Calculated results with some random noise added

Y on La's site next to a vacancy of O in hexagonal La2O3 (space group P-3m1) was studied in approximate HSE, where its pair binding energy for Y<sub>La</sub><sup>0</sup> + V<sub>O</sub><sup>2+</sup> ⇌ (Y<sub>La</sub>-V<sub>O</sub>)<sup>2+</sup> (> 0 is attractive) equals 0.46 eV.
Within approximate HSE, Lu on Hf's site next to Ta on Hf's site in monoclinic HfO2 (space group P21/c) is found to have a pair binding energy for Lu<sub>Hf</sub><sup>1-</sup> + Ta<sub>Hf</sub><sup>1+</sup> ⇌ (Lu<sub>Hf</sub>-Ta<sub>Hf</sub>)<sup>0</sup> (> 0 is attractive) of 0.32 eV.
C<sub>N</sub>–Li<sub>Al</sub> in wurtzite aluminum nitride (space group P6<sub>3</sub>mc, hexagonal) was studied in approximate HSE (remark: C_N–Li_Al can rearrange into a lower defect), where its pair binding energy for C<sub>N</sub><sup>1-</sup> + Li<sub>Al</sub><sup>2-</sup> ⇌ (C<sub>N</sub>-Li<sub>Al</sub>)<sup>3-</sup> (> 0 is attractive) equals -1.37 eV.
V<sub>S</sub>–V<sub>W</sub> in 2H-tungsten disulfide was studied in approximate HSE, where its pair binding energy for p-type limit, E<sub>F</sub> = E<sub>v</sub> (> 0 is attractive) equals 2.4 eV.
Mg<sub>B</sub>–Si<sub>B</sub> in hexagonal boron nitride was studied in approximate HSE, where its pair binding energy for Mg<sub>B</sub><sup>1+</sup> + Si<sub>B</sub><sup>1+</sup> ⇌ (Mg<sub>B</sub>-Si<sub>B</sub>)<sup>2+</sup> (> 0 is attractive) equals 0.15 eV.
B on Si's site next to interstitial Ni in diamond cubic Si (space group Fd-3m) was studied in approximate HSE, where its pair binding energy for B<sub>Si</sub><sup>1-</sup> + Ni<sub>i</sub><sup>0</sup> + h⁺ ⇌ (B<sub>Si</sub>-Ni<sub>i</sub>)<sup>0</sup> (> 0 is attractive) equals 0.59 eV.
V<sub>O</sub>–V<sub>O</sub> in anatase (titanium dioxide) was studied in approximate HSE, where its pair binding energy for V<sub>O</sub><sup>2+</sup> + V<sub>O</sub><sup>2+</sup> ⇌ (V<sub>O</sub>-V<sub>O</sub>)<sup>4+</sup> (> 0 is attractive) equals -0.37 eV.
Within approximate HSE, F<sub>O</sub>–V<sub>Ge</sub> in rutile germania (space group P4<sub>2</sub>/mnm, tetragonal) (remark: F_O–v_Ge can rearrange into a lower defect; v_Ge can rearrange into a lower defect) is found to have a pair binding energy for E<sub>F</sub> = E<sub>v</sub> + E<sub>g</sub>/2 (> 0 is attractive) of 2.74 eV.
Within approximate HSE, Se on S's site next to a vacancy of Mo in 2H-MoS2 (space group P63/mmc) is found to have a pair binding energy for Se<sub>S</sub><sup>0</sup> + V<sub>Mo</sub><sup>2-</sup> ⇌ (Se<sub>S</sub>-V<sub>Mo</sub>)<sup>2-</sup> (> 0 is attractive) of 0.72 eV.
Sc on Ga's site next to interstitial Ga in wurtzite GaN (space group P63mc) was studied in approximate HSE (remark: the host may rearrange around Sc_Ga–Ga_i(-1)), where its pair binding energy for Sc<sub>Ga</sub><sup>0</sup> + Ga<sub>i</sub><sup>1+</sup> + 2 e⁻ ⇌ (Sc<sub>Ga</sub>-Ga<sub>i</sub>)<sup>1-</sup> (> 0 is attractive) equals 1.05 eV.
Within approximate HSE, Sn on Ga's site next to Ti on Ga's site in beta-Ga2O3 (space group C2/m) is found to have a pair binding energy for neutral defects (> 0 is attractive) of -0.5 eV.
P on C's site next to interstitial H in C (space group Fd-3m) was studied in approximate HSE, where its pair binding energy for neutral defects (> 0 is attractive) equals 2.85 eV.
P on Si's site next to interstitial O in 4H-SiC (space group P63mc) was studied in approximate HSE, where its pair binding energy for neutral defects (> 0 is attractive) equals 0.37 eV.
Within approximate HSE, Be<sub>Ga</sub>–Zn<sub>Ga</sub> in zincblende gallium antimonide is found to have a pair binding energy for n-type limit, E<sub>F</sub> = E<sub>c</sub> (> 0 is attractive) of 0.2 eV.
N<sub>Se</sub>–V<sub>Se</sub> in 2H-tungsten diselenide was studied in approximate HSE, where its pair binding energy for N<sub>Se</sub><sup>1-</sup> + V<sub>Se</sub><sup>0</sup> ⇌ (N<sub>Se</sub>-V<sub>Se</sub>)<sup>1-</sup> (> 0 is attractive) equals -0.3 eV.
Within approximate HSE, Li<sub>Zn</sub>–N<sub>Se</sub> in cubic zinc selenide is found to have a pair binding energy for Li<sub>Zn</sub><sup>1-</sup> + N<sub>Se</sub><sup>1-</sup> + h⁺ ⇌ (Li<sub>Zn</sub>-N<sub>Se</sub>)<sup>1-</sup> (> 0 is attractive) of 0.13 eV.
Within approximate HSE, Al<sub>Si</sub>–B<sub>Si</sub> in hafnon (hafnium silicate) (remark: Al_Si–B_Si can rearrange into a lower defect) is found to have a pair binding energy for neutral defects (> 0 is attractive) of 0.86 eV.
Within approximate HSE, Ca<sub>Al</sub>–Ca<sub>Al</sub> in α-aluminum oxide (space group R-3c, rhombohedral) is found to have a pair binding energy for Ca<sub>Al</sub><sup>0</sup> + Ca<sub>Al</sub><sup>0</sup> ⇌ (Ca<sub>Al</sub>-Ca<sub>Al</sub>)<sup>0</sup> (> 0 is attractive) of 0.88 eV.
N on O's site next to a vacancy of Al in rhombohedral LaAlO3 (space group R-3c) was studied in approximate HSE, where its pair binding energy for N<sub>O</sub><sup>3+</sup> + V<sub>Al</sub><sup>2-</sup> ⇌ (N<sub>O</sub>-V<sub>Al</sub>)<sup>1+</sup> (> 0 is attractive) equals 5.09 eV.
Within approximate HSE, Be<sub>In</sub>–H<sub>i</sub> in zincblende indium phosphide (space group F-43m, cubic) is found to have a pair binding energy for E<sub>F</sub> = E<sub>v</sub> + E<sub>g</sub>/2 (> 0 is attractive) of 1.1 eV.
Within approximate HSE, Na<sub>Cd</sub>–V<sub>Cd</sub> in zincblende cadmium telluride (space group F-43m, cubic) is found to have a pair binding energy for Na<sub>Cd</sub><sup>1-</sup> + V<sub>Cd</sub><sup>2-</sup> ⇌ (Na<sub>Cd</sub>-V<sub>Cd</sub>)<sup>3-</sup> (> 0 is attractive) of -0.07 eV.
Within approximate HSE, Al<sub>Sc</sub>–F<sub>O</sub> in cubic scandia (space group Ia-3, cubic) is found to have a pair binding energy for Al<sub>Sc</sub><sup>0</sup> + F<sub>O</sub><sup>1-</sup> ⇌ (Al<sub>Sc</sub>-F<sub>O</sub>)<sup>1-</sup> (> 0 is attractive) of 0.12 eV.
S on O's site next to a vacancy of O in alpha-quartz SiO2 (space group P3221) was studied in approximate HSE (remark: S_O–v_O(+2) has rearranged away from the named sites; S_O–v_O(+2) may not be converged), where its pair binding energy for S<sub>O</sub><sup>0</sup> + V<sub>O</sub><sup>2+</sup> ⇌ (S<sub>O</sub>-V<sub>O</sub>)<sup>2+</sup> (> 0 is attractive) equals 0.83 eV.
Within approximate HSE, B on Ga's site next to Ga on As's site in zinc-blende GaAs (space group F-43m) (remark: B_Ga–Ga_As can rearrange into a lower defect) is found to have a pair binding energy for B<sub>Ga</sub><sup>0</sup> + Ga<sub>As</sub><sup>0</sup> ⇌ (B<sub>Ga</sub>-Ga<sub>As</sub>)<sup>0</sup> (> 0 is attractive) of 0.39 eV.
A vacancy of Zn next to a vacancy of Zn in zinc-blende ZnS (space group F-43m) was studied in approximate HSE (remark: v_Zn–v_Zn(0) can rearrange into a lower defect; v_Zn–v_Zn can rearrange into a lower defect), where its pair binding energy for V<sub>Zn</sub><sup>0</sup> + V<sub>Zn</sub><sup>0</sup> ⇌ (V<sub>Zn</sub>-V<sub>Zn</sub>)<sup>0</sup> (> 0 is attractive) equals 1.29 eV.
Li on Zn's site next to N on O's site in InGaZnO4 (space group P2/m) (an ordered alloy) was studied in approximate HSE (remark: the host may rearrange around Li_Zn–N_O(+6); Li_Zn–N_O(+6) may not be converged; N_O(+5) may not be converged), where its pair binding energy for Li<sub>Zn</sub><sup>1+</sup> + N<sub>O</sub><sup>5+</sup> ⇌ (Li<sub>Zn</sub>-N<sub>O</sub>)<sup>6+</sup> (> 0 is attractive) equals 1.05 eV.
Within approximate HSE, Bi<sub>Ge</sub>–C<sub>Ge</sub> in diamond-cubic germanium (space group Fd-3m, cubic) is found to have a pair binding energy for Bi<sub>Ge</sub><sup>1+</sup> + C<sub>Ge</sub><sup>0</sup> + 2 e⁻ ⇌ (Bi<sub>Ge</sub>-C<sub>Ge</sub>)<sup>1-</sup> (> 0 is attractive) of 0.66 eV.
F on O's site next to N on O's site in wurtzite ZnO (space group P63mc) was studied in approximate HSE, where its pair binding energy for neutral defects (> 0 is attractive) equals 1.39 eV.
Al<sub>Zr</sub>–Sr<sub>Zr</sub> in monoclinic zirconium dioxide (space group P2<sub>1</sub>/c, monoclinic) was studied in approximate HSE, where its pair binding energy for E<sub>F</sub> = E<sub>v</sub> + E<sub>g</sub>/2 (> 0 is attractive) equals 0.44 eV.
F on O's site next to La on Zr's site in HfZrO4 (space group Pc) (an ordered alloy) was studied in approximate HSE, where its pair binding energy for F<sub>O</sub><sup>1+</sup> + La<sub>Zr</sub><sup>1-</sup> ⇌ (F<sub>O</sub>-La<sub>Zr</sub>)<sup>0</sup> (> 0 is attractive) equals 0.63 eV.
Within approximate HSE, O<sub>F</sub>–Y<sub>Ca</sub> in fluorite calcium fluoride is found to have a pair binding energy for neutral defects (> 0 is attractive) of 5.9 eV.
Within approximate HSE, Hf<sub>Si</sub>–O<sub>i</sub> in β-silicon nitride (remark: the host may rearrange around O_i(-2)) is found to have a pair binding energy for Hf<sub>Si</sub><sup>0</sup> + O<sub>i</sub><sup>2-</sup> ⇌ (Hf<sub>Si</sub>-O<sub>i</sub>)<sup>2-</sup> (> 0 is attractive) of 1.63 eV.